Properties predicted by machine learning (not calculations):

1. Mg5HgNi4 (R3m): ML-DFT-r2SCAN enthalpy of formation -0.09 eV per atom
2. LiZnGaSnP2S2 (P-42_1m): ML-DFT-HSE06 enthalpy of formation -0.69 eV per atom